Rough figures, taken from calculations and perturbed at random.

With exchange and correlation described by approximate PBE0, the charge-state transition level (+2/+1) referenced to the VBM for a N–vacancy defect pair (N_O–V_O) in rutile germania is 1.91 eV.
When In_Si at the a-Ti0.50Si0.50/Si contact (plane 2, site 4, 4 Si neighbours, sample 24) is treated with approximate r2SCAN (VASP, relaxed), the E_seg relative to the bulk is about -0.65 eV.
Note that the approximate r2SCAN segregation energy per point defect for a Σ7(123) grain boundary in Mo with S in hole 1 and Cl for its roomy atom is -2.55 eV.
Q: What is the approximate HSE06 association energy for neutral defects (energy cost of separating the pair) for a Ta–H defect pair (Ta_Sn–H_i) in tetragonal rutile tin dioxide? A: -0.06 eV.
The value we adopt for the approximate r2SCAN+rVV10 with HSE06 band edges valence band lineup (In2Se3-oct measured from BiClTe) of a vertical BiClTe/In2Se3-oct heterostructure of monolayers (remark: this method failed a lab check: barrier for holes) is about -1.11 eV.
Approximate HSE06 association energy for (Cu_Ga-H_i)[-1] from Cu_Ga[-2] + H_i[+1] (energy cost of separating the pair) for a Cu–H defect pair (Cu_Ga–H_i) in ZB gallium arsenide: about 2.0 eV.
We consider La2Hf2O7 (110) on an AlSb (110) substrate, for which the approximate r2SCAN+rVV10 with HSE06 band edges conduction band lineup (La2Hf2O7 measured from AlSb) is about 1.52 eV.
In the case of diffusion of the N_C-V_C complex in rock-salt tantalum carbide (Fm-3m, #225), the energy barrier for three-dimensional migration from approximate r2SCAN is 3.71 eV.
Q: What is the approximate r2SCAN E_seg (from bulk Si) for N in place of Ge or Si at the interface of Si0.5Ge0.5 on Si(001) (1.69×10¹⁴ per cm²) (remark: another sort of site lies lower; the alloy is an ordered stand-in)? A: about -0.15 eV.
The approximate r2SCAN (Ansatz, on a learned potential's structure, mesh ang: 32) number for the segregation energy per point defect of a Σ11(332) grain boundary in molybdenum with host atoms replaced by oxygen at the most spacious site and by sulfur at the most crowded site is -1.57 eV.
Applied to diffusion of the Ga_Zr-V_Zr complex in monoclinic zirconium dioxide (P21/c, #14, q = -5) (remark: The guest and the vacancy have formal charges of one sign, so they may repel, and be kept together only by the definition), approximate r2SCAN gives the upper bound on the migration barrier in the (1 0 0) plane as about 3.05 eV.
When interstitial Na at the Ge/Si(001) interface (1.69 × 10¹⁴ atoms per square centimeter) is treated with approximate HSE06, the E_seg (from bulk Ge) is -0.15 eV.
System: TlBiS2 (0001) on a rhombohedral Al2O3 (0001) substrate; functional: approximate r2SCAN+rVV10 with HSE06 band edges; valence band lineup (TlBiS2 measured from Al2O3): 2.97 eV.
The approximate dielectric-dependent hybrid with spin–orbit coupling prediction for the conduction band lineup (K0.5Na0.5Ta0.75Nb0.25O3 measured from NaTa0.5Nb0.5O3) of the NaTa0.5Nb0.5O3/K0.5Na0.5Ta0.75Nb0.25O3 interface, coherently strained to (001)-oriented SrTiO3 (remark: this method failed a lab check: barrier for electrons) is about 0.39 eV.
